compound, theory, remark, Young's modulus of elasticity [GPa]
"amorphous germanium-arsenic-tellurium (27 at.% Ge, 39 at.% As and 34 at.% Te)", ML-r2SCAN+rVV10, a learned potential made the glass, 27.3
amorphous Pb41Bi37W12Te10 oxide, ML-r2SCAN+rVV10, a learned potential made the glass, 32.0
"amorphous germanium-antimony-tellurium-selenium (35 at.% Ge, 10 at.% Sb, 40 at.% Te and 15 at.% Se)", ML-r2SCAN+rVV10, a learned potential made the glass, 24.7
amorphous N90Y10 at 2.062 g/cm³, ML-r2SCAN+rVV10, a learned potential made the glass, 84
amorphous Si72Cu16Lu12 oxide, ML-r2SCAN+rVV10, a learned potential made the glass, 68
amorphous Si-B-Ca-O (cation ratio Si:B:Ca = 63:19:18), ML-r2SCAN+rVV10, a learned potential made the glass, 57
amorphous Al29.6Si10.9O45.8N13.7, ML-r2SCAN+rVV10, a learned potential made the glass, 161
"amorphous aluminum-niobium-silicon-selenium (45 at.% Al, 26 at.% Nb, 14 at.% Si and 15 at.% Se)", ML-r2SCAN+rVV10, a learned potential made the glass, 118
amorphous Al36.9P5.5O34.6N23, ML-r2SCAN+rVV10, a learned potential made the glass, 186
"amorphous niobium-barium-nitrogen (57 at.% Nb, 34 at.% Ba and 9 at.% N)", ML-r²SCAN, a learned potential made the glass; the modulus is about 15% above a fully relaxed glass's, 30.9
amorphous Nb73Ge15Ti12 oxide, ML-r2SCAN+rVV10, a learned potential made the glass, 68
amorphous La-Zr-Ti-Al-O (cation ratio La:Zr:Ti:Al = 68:24:4:4), ML-r2SCAN+rVV10, a learned potential made the glass, 92
amorphous Hf-Te-Ta-Nb-O (cation ratio Hf:Te:Ta:Nb = 35:30:19:16), ML-r2SCAN+rVV10, a learned potential made the glass, 82
amorphous GaB, ML-r²SCAN, a learned potential made the glass; the modulus is about 15% above a fully relaxed glass's, 101
amorphous (Ge0.77Zr0.23)O2, ML-r2SCAN+rVV10, a learned potential made the glass, 61
"amorphous arsenic-antimony-tellurium (49 at.% As, 16 at.% Sb and 35 at.% Te)", ML-r2SCAN+rVV10, a learned potential made the glass, 23.6